ML-r2SCAN+rVV10 and r2SCAN predicts that RaCu2ThS4 (space group C2/m) has a strongest infrared line of 206 cm-1. ML-r2SCAN+rVV10 predicts that Co(0001) on Mo2N(001) (anti-anatase structure) (remark: this method failed a lab check) has a work of adhesion (at most twice the metal's surface energy) of 3.60 J/m².